Formula, Space group, Case, Method, Remark, ε(0/+1) − E_v [eV]
O3 S1 Zn4, "P-43m, no. 215", oxygen interstitial, ML-DFT-HSE06, further charges may be stable, 0.56
Cu2 Se2 Si1 Te2 Zn1, "Fmm2, no. 42", phosphorus on the silicon site, ML-DFT-HSE06, further charges may be stable, 0.52
La1 Pd1 Se3 Y1, "P2_1/m, no. 11", selenium-on-lanthanum antisite defect, ML-DFT-HSE06, further charges may be stable, 0.16
NiSb2O6, C2/m, Sb vacancy, ML-r2SCAN with HSE06 band edges, further charges may be stable, 1.15
InICl6, P21, Br on Cl's site, ML-DD-RSH-CAM, further charges may be stable, 1.43
Se2 Yb1, "Pa-3, no. 205", missing selenium atom, ML-DD-RSH-CAM, further charges may be stable, 0.74
S3 Y2, "Pnma, no. 62", zirconium on the yttrium site, ML-r2SCAN with HSE06 band edges, further charges may be stable, 1.41
As1 S2 Tl2, "C2/m, no. 12", fluorine on the sulfur site, ML-DD-RSH-CAM, further charges may be stable, 0.83
Ba1 Mg3 O10 Pt2 Zr1, "P3m1, no. 156", zirconium interstitial, ML-DFT-HSE06, further charges may be stable, 2.29
Ge3N4, P21/c, interstitial N, ML-DFT-HSE06, further charges may be stable, 1.50
B4 Ba1 S6 Sn2, "Pbca, no. 61", missing sulfur atom, ML-r2SCAN with HSE06 band edges, further charges may be stable, 1.09
ordered Cd0.875Zn0.125Te, "F-43m, no. 216", aluminum on the zinc site, ML-r2SCAN+rVV10 with HSE06 band edges, further charges may be stable, 1.60
scheelite-type LuAsO4, -, chromium on the lutetium site, ML-DFT-HSE06, further charges may be stable, 0.70
Cd1 Mg5 O6, "C2/m, no. 12", cobalt on the magnesium site, ML-DD-RSH-CAM, further charges may be stable, 2.42
O3 Pd1 Se1, "C2/m, no. 12", antimony on the oxygen site, ML-DFT-HSE06, further charges may be stable, 0.86
B26H7AuC4N36, "P2_1/m, no. 11", nitrogen-on-boron antisite defect, ML-DFT-HSE06, further charges may be stable, 0.82